Neural-network predictions:

ML-r2SCAN+rVV10 run on cubic LuPd(100) on an orthorhombic SiS2(100) substrate (remark: this method failed a lab check) finished: work of separation = 1.9 J/m²
ML-r2SCAN run on Y3TmScAl2Ga9 (P4/mmm) finished: plasma frequency = 5.1 eV
ML-r2SCAN run on AgNi2Sb (Fm-3m), single Sb ↔ Ag site swap, charge: 0 finished: energy to exchange two nearby atoms = 0.9 eV
ML-r2SCAN+rVV10 run on single-layer MoSe2/RuO2(110) finished: unrelaxed work of separation = 0.4 J/m²
ML-r2SCAN run on Ga4Ge2Zr (I4/mmm) finished: plasma frequency = 5.7 eV
ML-HSE06 run on Li6Mg3CrGe2O12 (P-1) finished: estimated band gap = 3.5 eV
ML-r2SCAN+U and HSE06 run on NaO8Sn3 (C2/m) finished: electronic permittivity = 3.6
ML-r2SCAN with HSE06 band edges run on Cu2MgSiSe4 (Pmn21), Al on Mg's site (remark: further charges may be stable) finished: transition level above valence band (+1/0) = 1.9 eV
ML-r2SCAN+U+rVV10 run on K2O6UW (I4/mmm) finished: mean hole mass = 3 mₑ
ML-r2SCAN+rVV10 with HSE06 band edges run on Fe(110) on top of CeO2(110) finished: electron barrier = 0.7 eV
ML-HSE06 run on NaTiCrGaO7 (P-1) finished: electronic permittivity = 3.7
ML-r2SCAN run on W (Im-3m), dilute Ni solute finished: heat of solution from its element = 1.3 eV
ML-r2SCAN+rVV10 with HSE06 band edges run on I4/mcm TiSb2(112) on F-43m BAs(110) (remark: this method failed a lab check) finished: electron barrier = 1.4 eV
ML-r2SCAN+U run on Cr7O21SnSr2 (P1) finished: bulk modulus = 48 GPa
ML-HSE06 run on CsMgZn6As2P13 (P-1) finished: electronic permittivity = 8
ML-r2SCAN with hybrid band edges run on a-Ga0.8Tm0.2O1.5/GaN insulator-semiconductor interface (remark: a learned potential made the glass; this method failed a lab check; 4f levels left out) finished: electron barrier = 0.6 eV
ML-r2SCAN run on ordered Mg3In0.125Al1.875N4 (P1), (012) facet finished: surface energy = 1.8 J/m2
ML-r2SCAN+rVV10 run on single-layer GaSe/Re(10-10) finished: unrelaxed work of separation = 2.0 J/m²
ML-r2SCAN, quasi-harmonic to first order run on CaO9P3Rb (Fm-3m) finished: mean linear thermal expansion at 300 K by r2SCAN = 10 10⁻⁶/K
ML-r2SCAN run on Na2O3W (P-3) finished: static dielectric constant = 10
ML-r2SCAN run on Rb2CuF6 (I4/mmm) finished: electron effective mass = 8 m_e
ML-r2SCAN+rVV10, quasi-harmonic to first order run on ordered Cd0.2Mg0.8Se (I41md) finished: mean linear thermal expansion at 300 K by r2SCAN = 5 10⁻⁶/K
an ML model of the study of a defect (r2SCAN, against HSE06's band edges, with one trapped carrier's self-interaction removed) run on Ba2GaNbO6 (P-3m1), radium on the barium site (RaBa) (remark: further charges may be stable) finished: defect's formation energy in mid-gap, under the growth that favours it = 0.3 eV
ML-DD-RSH-CAM run on AgNdSe2 (R-3m) (remark: 4f levels left out) finished: estimated band gap = 2.4 eV
ML-r2SCAN run on Ba4Hf9O18S6Sr2 (P-1) finished: hole mass = 1.5 m_e
ML-HSE06+D3 run on GaGeHfTe4 (I-4) finished: estimated band gap = 0.0 eV
ML-r2SCAN+rVV10 with HSE06 band edges run on CuZn(110) on top of NaCl(110) finished: electron barrier = 3.0 eV
ML-r2SCAN run on Ir2ScZn (P4/mmm), (211) facet finished: work function = 4.1 eV
ML-r2SCAN run on MnZn3 (P63/mmc), (10-11) surface finished: surface energy = 1.2 J/m2
ML-r2SCAN+rVV10 run on Ru(0001) on top of NbN(110) (remark: this method failed a lab check) finished: work of separation = 4.3 J/m²
an ML model of the study of adsorption in HSE06+D4 (starting from r2SCAN's structures) run on Mn3NRh (P-4m2), (111) facet finished: adsorption energy of H2O by HSE06+D4 = -0.8 eV
ML-r2SCAN run on crystalline AgNbC2 in contact with a-Al2O3 (remark: a learned potential made the glass; this method failed a lab check) finished: effective work function = 4.2 eV